Estimates for ideal, clean interfaces

Q: What does ML-estimated r²SCAN+rVV10 give for Fm-3m Ca(100) on I4/mmm In(101)?
A: The work of separation is 1.39 J/m².

Q: What does ML-estimated r²SCAN+rVV10 give for I4/mcm Ta5Si3(211) on P63/mmc Zr(10-11)?
A: The work of separation is 4.04 J/m².

Q: What does ML-estimated r²SCAN+rVV10 give for Pmn21 Cu2MgSiSe4(110) on Cmcm InPO4(010)?
A: The work of separation is 0.61 J/m².

Q: What does ML-estimated r²SCAN+rVV10 give for Au(111) on BaF2(110) (fluorite structure) (remark: this method failed a lab check: a work of adhesion's change between two substrates)?
A: The work of separation is 0.39 J/m².

Q: What does ML-estimated r²SCAN+rVV10 give for a Pd2Si(0001)/Pt2Si3(0001) junction?
A: The work of separation is 3.03 J/m².

Task: estimate the ML-estimated r²SCAN+rVV10 result for a monoclinic Al2O3(100)/ScPdSb(100) junction.
Answer: work of separation 0.47 J/m²

Task: estimate the ML-estimated r²SCAN+rVV10 result for P42/mnm RuO2(101) on Pm-3m TiRu(110).
Answer: work of separation 4.64 J/m²

Task: estimate the ML-estimated r²SCAN+rVV10 result for a SrAg5(10-10)/CuInSe2(101) junction (remark: this method failed a lab check: work of separation).
Answer: work of separation 1.58 J/m²

Task: estimate the ML-estimated r²SCAN+rVV10 result for a Th(100)/Nb5N6(0001) junction.
Answer: work of separation 2.85 J/m²

Task: estimate the ML-estimated r²SCAN+rVV10 result for a W2C(101)/AcH2(111) junction.
Answer: work of separation 2.58 J/m²

Q: What does ML-estimated r²SCAN+rVV10 give for Al(111)/andalusite-type Al2SiO5(101) (remark: this method failed a lab check: a work of adhesion's change between two substrates)?
A: The work of separation is 0.89 J/m².

Q: What does ML-estimated r²SCAN+rVV10 give for a SiO2(101) (P4_12_12)/Ge2Sb2Te5(0001) junction?
A: The work of separation is 0.68 J/m².

Q: What does ML-estimated r²SCAN+rVV10 give for an AlF3(0001)/NaBiO3(0001) junction?
A: The work of separation is 0.36 J/m².

Q: What does ML-estimated r²SCAN+rVV10 give for a Ti(0001)/Ge(110) junction (remark: this method failed a lab check: work of separation)?
A: The work of separation is 3.3 J/m².

Task: estimate the ML-estimated r²SCAN+rVV10 result for a PtIn2(111)/GaP(100) junction (remark: this method failed a lab check: work of separation).
Answer: work of separation 1.35 J/m²

Task: estimate the ML-estimated r²SCAN+rVV10 result for P6222 NbGe2(0001) on R-3m Sb(0001).
Answer: work of separation 1.15 J/m²